## stack of two MgIn₂Se₄ monolayers
ML-r2SCAN+rVV10 results
remark: this method failed a lab check
ideal work of separation: 0.256 J/m²

## Ca2C3 [C2/m]
ML-evGW0 results
predicted bandgap: 2.18 eV

## Yb [I4/mmm], single iron impurity atom
ML-DFT (r2SCAN) results
dissolution energy from the elemental solute: 1.31 eV

## PtSn₂ on top of AlGaAs₂ (001)
ML-r2SCAN with HSE06 band edges results
remark: this method failed a lab check
n-SBH: 1.04 eV

## Np2 O9 Rb3 Sr1(0001) slab [P3̄m1]
ML-DFT (r2SCAN) results
work function φ: 3.43 eV

## Hf4 In1 N2(023) slab [Cmcm]
ML-DFT (r2SCAN) results
work function φ: 3.66 eV

## Al3 F19 Ga6 Mg3 O6 [P222₁], temperature: 300
ML-DFT (r2SCAN) results
direction-averaged phonon thermal conductivity of the isotopically pure crystal at 300 K from the Boltzmann transport equation with r2SCAN: 4.2 W/m-K

## Ce1 Li3 N6 U2 [C2/m]
ML-DFT (r2SCAN) results
ΔHf: -1.34 eV/atom

## Fr2 Lu4 Pt1 S8 [Immm], temperature: 300
ML-DFT (r2SCAN) results
direction-averaged phonon thermal conductivity of the isotopically pure crystal at 300 K from the Boltzmann transport equation with r2SCAN: 1.77 W/m-K

## Cs1 S4 Sc2 Tl1 [P6̄m2]
ML-r2SCAN+rVV10 results
direction-averaged phonon thermal conductivity of the isotopically pure crystal at 300 K from the Boltzmann transport equation with r2SCAN: 2.16 W/m-K

## I-42d AgAlS2(103) on R-3m Ba3As2O8(0001)
ML-r2SCAN+rVV10 with HSE06 band edges results
VBO (film relative to the substrate): 0.07 eV

## ErPt₃ on top of Si (111), with segregated Al
ML-r2SCAN with HSE06 band edges results
remark: this method failed a lab check; 4f levels left out
n-SBH: 0.68 eV